These calculated values have been blurred a little, so none is exact

GeO2, +2 state of Pd on interstitial sites, α-quartz by approximate HSE06 -> migration barrier (along [0 0 1]) 0.95 eV
BAs [F-43m], 0 state of Zr in interstitial configuration, zinc-blende by approximate HSE06 -> rate-limiting migration barrier (in all three dimensions) 2.32 eV
TiO2 [I41/amd], F migration by the interstitial mechanism, anatase, charge +1 by approximate r2SCAN (remark: At the highest saddle the closed shell isn't the lowest electronic state) -> migration barrier (within the (0 0 1) plane) 2.29 eV
HfO2 [P21/c], interstitial Na atoms in charge state +1, monoclinic by approximate r2SCAN -> migration barrier (within the (-1 0 2) plane) 3.05 eV
ZrO2 [P21/c], vacancy-mediated In diffusion, monoclinic, on Zr's site, paired with a vacancy of Zr, charge -5 by approximate HSE06 (remark: The guest and the vacancy have formal charges of one sign, so they may repel, and be kept together only by the definition) -> migration energy (along [0 0 1]) 2.67 eV
La2O3 [P-3m1], +4 state of the interstitial Si atom, hexagonal by approximate r2SCAN (remark: The lowest form's or the saddle's largest moves, in the smaller cell and then in HSE06, add up to over 0.8 Å, so HSE06's value is less sure) -> kinetic barrier to long-range diffusion (within the (0 0 1) plane) 2.5 eV
ZrSiO4 [I41/amd], diffusing Mo interstitials [+6], zircon-type by approximate r2SCAN -> migration enthalpy (along [0 0 1]) 1.27 eV
zinc-blende ZnS, In on interstitial sites with charge +3 by approximate r2SCAN (remark: In r2SCAN a form with the displaced host atom further from the guest, or the host further rearranged, lies up to 0.3 eV below the lowest compact form) -> energy barrier for diffusion (excluding formation) (in all three dimensions) 1.55 eV
Si [Fd-3m], Ga migration by the interstitial mechanism, diamond-cubic, charge +1 by approximate HSE06 -> migration barrier (in all three dimensions) 1.45 eV
SnO2, Sn-site Si with an adjacent Sn vacancy in charge state -4, rutile by approximate r2SCAN -> migration barrier (along [0 0 1]) 2.36 eV
Si3N4, Fe in interstitial configuration [+1], β-phase, unpaired electrons: 3 by approximate HSE06 -> energy barrier for diffusion (excluding formation) (along [0 0 1]) 0.63 eV
bcc Nb, Cu_Nb with a neighbouring V_Nb by approximate r2SCAN -> migration barrier (in all three dimensions) 0.68 eV